Estimates, from a fitted model

# ML-estimated static dielectric constant; ML-estimated rigidity [GPa]; ML-estimated polycrystalline bulk modulus [gigapascals]
SbTiAlO6 is 20.0 125 209
Cs8SiN6O21 is 5.5 7.9 20.3
cubic BaAsNO2 [Pm-3m] is 10.9 30.0 56
BaGeTeS6 [P312] is 11.7 14.9 31.6
Sr3As2O8 is 14.5 41.0 82
BaO6PbTi2 is 327 62 101
Cd1.45In1.1Ge0.018Sn0.432O4 is 15.3 53 159
FeCs2Br4Cl is 7.0 6.1 13.3
ZnTa2Ca3O9 is 29.4 70 150
erbium aluminate is 15.6 123 211
Y0.95VBi0.05O4 is 11.4 50 134
TaMgLiO4 is 13.4 68 118
Ir2CaMgO6 is 14.5 71 178
MoNb2Rb2O9 is 25.7 32.9 64
CaW0.96Mo0.04O4 is 10.6 37.0 83
Ta4Ca3Sr2O15 is 34.6 72 125
Na3B6SbO13 is 6.3 29.1 47.7
Sr3Ca2Ta4O15 is 35.0 73 126
DyNa3P2O8 is 8.8 37.1 70
PbTi0.9Sn0.1O3 [P4mm] is 150 45.7 77
Cu6H4AlN3O4Se is 8.7 24.3 57
TaZrAlSe6 is 32.0 21.0 35.5
Sr5Nb2Sb2O15 is 24.8 71 132
CMn2S4 is 10.9 20.2 44.9